Estimates for ideal, clean interfaces

Compound & Functional & Remark & Work of separation [J/m²] \\
\hline
TaN (11$\bar{2}$0) (P$\bar{6}$2m) on top of cubic RuAl (100) & estimated r2SCAN+rVV10 & - & 4.77 \\
trigonal Sb$_{2}$Te (0001) on top of cubic CoAl (111) & estimated r2SCAN+rVV10 & - & 2.83 \\
cubic TmAu (111) on top of MAX-phase Zr$_{2}$InN (0001) & estimated r2SCAN+rVV10 & - & 2.82 \\
Pnma Pt2Ge3(100) on I4/mmm Bi2O2Te(103) & estimated r2SCAN+rVV10 & this method failed a lab check: work of separation & 1.44 \\
cubic LaPb$_{3}$ (111) on top of rock-salt PaN (100) & estimated r2SCAN+rVV10 & - & 1.6 \\
orthorhombic ThS$_{2}$ (100) on top of cubic GeTe (100) & estimated r2SCAN+rVV10 & - & 0.38 \\
Fd-3m LaPt2(111) on Fm-3m SrCl2(111) & estimated r2SCAN+rVV10 & this method failed a lab check: work of separation & 0.33 \\
tetragonal Hf$_{2}$Si (001) on top of cubic LuPd (110) & estimated r2SCAN+rVV10 & - & 3 \\
R-3m HgIn(01-12) on P42/mnm TaO2(110) & estimated r2SCAN+rVV10 & - & 1.08 \\
hexagonal InGaO$_{3}$ (10$\bar{1}$2) on top of cubic YNiBi (100) & estimated r2SCAN+rVV10 & - & 2.19 \\
rock-salt LiF (100) on top of cubic CsCl (100) & estimated r2SCAN+rVV10 & - & 0.19 \\
cubic Yb (100) on top of rhombohedral MgCO$_{3}$ (10$\bar{1}$4) & estimated r2SCAN+rVV10 & this method failed a lab check: work of separation & 0.67 \\